Estimated by a model fitted to DFT

SnO2 [P42/mnm, tetragonal], interstitial Br diffusion, rutile, q=+1 by ML-estimated HSE06 -> migration barrier 0.53 eV